Estimates from a network trained on simulations for real and hypothetical materials

formula, symmetry, functional, remark, estimated bandgap energy [eV]
AgSe2Y, C2/m, ML-HSE06, -, 2.15
CdF7H10N3Sr3Zn3, P-1, ML-HSE06, -, 4.40
Bi2LaO6Y, P6_3/m, ML-HSE06+D3, -, 3.67
Ag2HfMgO4, P2/m, ML-HSE06, -, 3.11
BrGaSr2, Cmcm, ML-HSE06, -, 0.00
F11YZr2, Ibam, ML-HSE06, -, 8.15
BiS7Sn4, P6/mmm, ML-HSE06, -, 0.00
NaZn2P16Au3, P21/m, ML-HSE06, -, 1.37
Mg3In2AlAs3S3, Pmn21, ML-HSE06, -, 1.85
CsNa(BF4)2, R-3m, ML-HSE06, -, 10.05
Al(OH)2At·2H2O, C2/c, ML-HSE06, -, 4.55
Al10Li6Mn8Si9Sr3, I4/mmm, ML-HSE06, -, 0.00
GeMn2Se4, Pnma, ML-HSE06, -, 1.40
C24Cl5S16Te15, P-3m1, ML-HSE06, -, 0.00
Bi2ZnSnO6, P21/c, ML-HSE06, -, 3.93
KNdO6Ti2, Fm-3m, ML-HSE06, 4f levels left out, 3.38
C10H22MgO2, C2/c, ML-HSE06, -, 5.69
zinc phosphate, Fdd2, ML-HSE06, -, 5.53
O6SbTaZn, P1, ML-HSE06, -, 4.28
Ag2CuPSe4, I-4, ML-GW (G₀W₀@HSE06), -, 1.32
Li2CuScO4, I-4m2, ML-HSE06, -, 1.68
CaO7Te2, P2_12_12_1, ML-DD-RSH-CAM, -, 5.29
CaO6SrZr2, Pmc2_1, ML-HSE06, -, 5.57
F7Rb3Zn2, I4/mmm, ML-HSE06, -, 6.65
Al(CO3)F, P-6, ML-HSE06, -, 7.52
MgO8P2SnSr, P-1, ML-DD-RSH-CAM with spin-orbit coupling, -, 6.42
AgAlHg2Se4, Cm, ML-HSE06, -, 0.62
BeGa2In6Mg3S10Se6, P3m1, ML-HSE06, -, 1.53
Ge3La6Nb2Ni3O23, P1, ML-HSE06, -, 4.29
EuGeLi2Se4, I-42m, ML-HSE06, -, 1.62
Ba12O32RhV7, P1, ML-HSE06, -, 2.39
Pm2GeO5, P21/c, ML-HSE06, 4f levels left out, 5.58